Estimates for ideal, clean interfaces

triclinic HfZrO$_{4}$ (001) [baddeleyite (001)] covered by rhombohedral SnSb$_{2}$Te$_{4}$ (0001) was studied in ML-predicted r²SCAN+rVV10, where its work of separation equals 0.35 J m-2.
Within ML-predicted r²SCAN+rVV10, Ce (001) on a V$_{2}$C (111) substrate (remark: this method has passed no lab check, and failed one on pairs that react) is found to have a work of separation of 3.2 J m-2.
Within ML-predicted r²SCAN+rVV10, Pm-3m BaNbO3(100) on Fd-3m ZnAl2O4(100) (remark: this method failed a lab check: work of separation) is found to have a work of separation of 2.71 J m-2.
cubic LiCl (100) covered by rock-salt TbN (100) was studied in ML-predicted r²SCAN+rVV10, where its work of separation equals 0.87 J m-2.
Within ML-predicted r²SCAN+rVV10, Fm-3m YSe(100) on Pnma PbCl2(100) (remark: this method failed a lab check: work of separation) is found to have a work of separation of 0.79 J m-2.
Within ML-predicted r²SCAN+rVV10, CuZn (110) on a Si$_{2}$N$_{2}$O (010) substrate (remark: this method failed its lab check) is found to have a work of separation of 1.79 J m-2.
Within ML-predicted r²SCAN+rVV10, rhombohedral KNdTe$_{2}$ (10$\bar{1}$4) covered by cubic SrMg (100) (remark: this method failed a lab check: work of separation) is found to have a work of separation of 0.69 J m-2.
cubic LaCd (111) covered by bcc Cr (100) was studied in ML-predicted r²SCAN+rVV10, where its work of separation equals 1.96 J m-2.
cubic Rb$_{2}$PbCl$_{6}$ (111) covered by monoclinic Co$_{2}$Al$_{9}$ (101) was studied in ML-predicted r²SCAN+rVV10 (remark: this method failed a lab check: work of separation), where its work of separation equals 1.75 J m-2.
Within ML-predicted r²SCAN+rVV10, cubic MgRh$_{2}$O$_{4}$ (110) covered by orthorhombic LaYO$_{3}$ (001) is found to have a work of separation of 2.86 J m-2.
Within ML-predicted r²SCAN+rVV10, γ-Sr$_{2}$GeSe$_{4}$ (100) covered by hexagonal Co (0001) (remark: this method failed a lab check: work of separation) is found to have a work of separation of 0.89 J m-2.
Within ML-predicted r²SCAN+rVV10, orthorhombic AlGaN$_{2}$ (010) [wurtzite (10-10)] covered by cubic TaN (100) (remark: this method failed a lab check: work of separation) is found to have a work of separation of 2.59 J m-2.
Within ML-predicted r²SCAN+rVV10, orthorhombic CaZrO$_{3}$ (100) covered by rhombohedral LaCuO$_{3}$ (11$\bar{2}$0) (remark: this method failed a lab check: work of separation) is found to have a work of separation of 2.8 J m-2.
Within ML-predicted r²SCAN+rVV10, monoclinic SrGa$_{4}$O$_{7}$ (001) covered by monoclinic Pt$_{5}$Se$_{4}$ (001) (remark: this method failed a lab check: work of separation) is found to have a work of separation of 0.93 J m-2.
Within ML-predicted r²SCAN+rVV10, cubic ThN (111) covered by hexagonal Ru (0001) is found to have a work of separation of 4.42 J m-2.
Within ML-predicted r²SCAN+rVV10, Cu(001) on Nb2C(01−12) (anti-CdI2 structure) (remark: this method has passed no lab check, and failed one on pairs that react) is found to have a work of separation of 3.17 J m-2.
cubic InP (110) covered by defect chalcopyrite ZnIn$_{2}$Te$_{4}$ (100) was studied in ML-predicted r²SCAN+rVV10, where its work of separation equals 0.46 J m-2.
tetragonal SrS$_{2}$ (112) covered by perovskite Ti$_{3}$AlC (110) was studied in ML-predicted r²SCAN+rVV10 (remark: this method failed a lab check: work of separation), where its work of separation equals 3.57 J m-2.
Within ML-predicted r²SCAN+rVV10, tetragonal Li$_{2}$CN$_{2}$ (101) covered by cubic TbHg (100) (remark: this method failed a lab check: work of separation) is found to have a work of separation of 0.87 J m-2.
Fm-3m ThN(100) on I41/amd YSi2(101) was studied in ML-predicted r²SCAN+rVV10, where its work of separation equals 1.7 J m-2.
Within ML-predicted r²SCAN+rVV10, paraelectric BaAl$_{2}$O$_{4}$ (0001) covered by rock-salt KF (100) is found to have a work of separation of 1.07 J m-2.
Within ML-predicted r²SCAN+rVV10, orthorhombic YGe (001) covered by bcc Cs (110) is found to have a work of separation of 0.56 J m-2.
P-3m1 Ta2C(0001) on Pnnm Zr2Se(010) was studied in ML-predicted r²SCAN+rVV10, where its work of separation equals 3.64 J m-2.
rhombohedral Sb$_{2}$Te$_{3}$ (0001) covered by rhombohedral Cs$_{2}$O (0001) was studied in ML-predicted r²SCAN+rVV10, where its work of separation equals 0.46 J m-2.